Values estimated by a neural network for possibly hypothetical materials

At the ML-DFT (r2SCAN) level, orthorhombic VFe4Zn [Cmmm] shows a max. plasma freq. of 4.7 eV.

According to ML-DFT (r2SCAN), TaMnMoRu3 [P21/c] has a max. plasma freq. of 3.2 eV.

According to ML-DFT (r2SCAN), trigonal LaYGa2Al2 [P-3m1] has a max. plasma freq. of 4.2 eV.

At the ML-DFT (r2SCAN) level, tetragonal Hf2TiLuN [P4/mmm] shows a max. plasma freq. of 2.8 eV.

According to ML-DFT (r2SCAN), Mg3Cu2In3 [P-62m] has a max. plasma freq. of 7.7 eV.

According to ML-DFT (r2SCAN), monoclinic La3Cr9In16Co12 [C2] has a max. plasma freq. of 1.8 eV.

At the ML-DFT (r2SCAN) level, LaIr2Ag10 [Cmcm] shows a max. plasma freq. of 3.8 eV.

At the ML-DFT (r2SCAN) level, monoclinic Nd20Cu8Ge15Ir12 [C2/c] shows a max. plasma freq. of 2.3 eV.

At the ML-DFT (r2SCAN) level, rhombohedral Ba2Nb15O32 [R-3] shows a max. plasma freq. of 0.7 eV.

According to ML-DFT (r2SCAN), orthorhombic ZrAu8In2 [Immm] has a max. plasma freq. of 5.1 eV.

According to ML-DFT (r2SCAN), CaAgAu4Sn2 [I41/amd] has a max. plasma freq. of 5.1 eV.

At the ML-DFT (r2SCAN) level, orthorhombic V4Ni9Pd9 [Amm2] shows a max. plasma freq. of 2.7 eV.

According to ML-DFT (r2SCAN), Cd12GaCo10Sn10 [P4/nmm] has a max. plasma freq. of 3.3 eV.

According to ML-DFT (r2SCAN), monoclinic Au8InGe2 [C2/m] has a max. plasma freq. of 5.7 eV.

At the ML-DFT (r2SCAN) level, rhombohedral Lu3Ru4Si [R-3m] shows a max. plasma freq. of 4.5 eV.

According to ML-DFT (r2SCAN), monoclinic Sr3Mg4Ta4Zn3Pt [Cm] has a max. plasma freq. of 2.9 eV.